Estimated by a model fitted to DFT

Formula; Case; Theory; Binding energy in the neutral charge state [eV]
3C-SiC; complex of the In-on-Si substitution and S at a site normally held by C at nearest-neighbour separation; ML-HSE06; 3.1